Machine-learning estimates for known or invented materials (not calculations):

When orthorhombic PdGeSe2 (No. 57) is calculated with ML-r2SCAN meta-GGA, the formation enthalpy is -0.32 eV atom⁻¹.